Estimated by a model fitted to DFT

When Pnma SrY2O4(001) on Pnma SrCaSi(100) is calculated with ML-estimated r²SCAN+rVV10, the ideal work of separation is 0.9 J/m². When cubic MgAg(110)/rutile iridium oxide (101) is calculated with ML-estimated r²SCAN+rVV10, the ideal work of separation is 2.7 J/m². We ran ML-estimated r²SCAN+rVV10 on cubic LaMg(110)/B2 TbMg(110) and found that its ideal work of separation is 1.8 J/m². We ran ML-estimated r²SCAN+rVV10 on hexagonal zinc(0001)/monoclinic indium tantalate (010) (remark: this method failed a lab check: work of separation) and found that its ideal work of separation is 0.9 J/m². We ran ML-estimated r²SCAN+rVV10 on hexagonal ruthenium(10-11)/orthorhombic Fe3Al2Si4(001) and found that its ideal work of separation is 5.2 J/m². When body-centered tetragonal indium(101)/B2 VTc(111) is calculated with ML-estimated r²SCAN+rVV10, the ideal work of separation is 3.2 J/m². We ran ML-estimated r²SCAN+rVV10 on tetragonal tantalum arsenide (001)/hexagonal cadmium selenide (10-10) (remark: this method failed a lab check: work of separation) and found that its ideal work of separation is 1.3 J/m². When hexagonal ruthenium(10-10)/orthorhombic antimony trisulfide (100) is calculated with ML-estimated r²SCAN+rVV10 (remark: this method failed a lab check: work of separation), the ideal work of separation is 2.8 J/m². We ran ML-estimated r²SCAN+rVV10 on Pm-3m BaSnO3(110) on Pa-3 PtAs2(110) and found that its ideal work of separation is 1.5 J/m². When tetragonal NbPd3(101)/orthorhombic molybdenum trioxide (100) is calculated with ML-estimated r²SCAN+rVV10 (remark: this method failed a lab check: work of separation), the ideal work of separation is 2.8 J/m². When rock-salt indium monotelluride (110)/hexagonal tungsten mononitride (10-10) is calculated with ML-estimated r²SCAN+rVV10, the ideal work of separation is 0.6 J/m². When P63/mmc Be(10-11) on Pbcm PbO(100) is calculated with ML-estimated r²SCAN+rVV10 (remark: this method failed a lab check: work of separation), the ideal work of separation is 0.4 J/m². When Pm-3m HoMg(100) on P63/mmc Re(10-11) is calculated with ML-estimated r²SCAN+rVV10, the ideal work of separation is 3.7 J/m². When hexagonal ruthenium(0001)/hexagonal niobium disilicide (0001) is calculated with ML-estimated r²SCAN+rVV10, the ideal work of separation is 5.6 J/m². When Cmcm Gd3NbO7(010) on I41/a SrMoO4(001) is calculated with ML-estimated r²SCAN+rVV10, the ideal work of separation is 1 J/m². When fcc copper(100)/tetragonal calcium molybdate (101) is calculated with ML-estimated r²SCAN+rVV10 (remark: this method failed a lab check: work of separation), the ideal work of separation is 0.8 J/m². When rhombohedral Pt2Te3(0001)/tetragonal zirconia(100) is calculated with ML-estimated r²SCAN+rVV10 (remark: this method failed a lab check: work of separation), the ideal work of separation is 0.5 J/m². When molybdenum disilicide (001) (molybdenum disilicide type) covered by titanium aluminide (101) is calculated with ML-estimated r²SCAN+rVV10 (remark: this method has passed no lab check, and failed one on pairs that react), the ideal work of separation is 3.5 J/m². We ran ML-estimated r²SCAN+rVV10 on tetragonal Hf2Ge(112)/fcc palladium(111) and found that its ideal work of separation is 4.7 J/m². We ran ML-estimated r²SCAN+rVV10 on Im-3m Ta(100) on Fm-3m Pt(100) and found that its ideal work of separation is 5.8 J/m². We ran ML-estimated r²SCAN+rVV10 on fcc rhodium(110)/orthorhombic Ti3B4(001) and found that its ideal work of separation is 5.1 J/m². We ran ML-estimated r²SCAN+rVV10 on Fm-3m Ni(100) on P-3m1 TiSe2(0001) and found that its ideal work of separation is 1.8 J/m². We ran ML-estimated r²SCAN+rVV10 on Pnma Pt2Ge3(100) on P-3m1 SrMg2Bi2(10-11) (remark: this method failed a lab check: work of separation) and found that its ideal work of separation is 1.3 J/m². We ran ML-estimated r²SCAN+rVV10 on MAX-phase Ti2GaN(0001)/cubic TiIr3(110) and found that its ideal work of separation is 6.3 J/m².